# Neural-network predictions for materials that may not exist

With ML-r2SCAN+U+rVV10, we obtain for orthorhombic Tl<sub>2</sub>CuF<sub>5</sub>·H<sub>2</sub>O (1 1 0) (space group Cmcm) (from the bulk band edges) a valence band maximum below the vacuum level of 6.5 eV.
Calculations on trigonal BaMg<sub>2</sub>As<sub>2</sub>(10-11) on a cubic Si(110) substrate with ML-r2SCAN+rVV10 (remark: this method failed a lab check) yield a work of separation of 0.9 J/m2.